According to ML-DFT-r2SCAN, Rb2TiOS2 [P21/c] has a G of 10.5 GPa.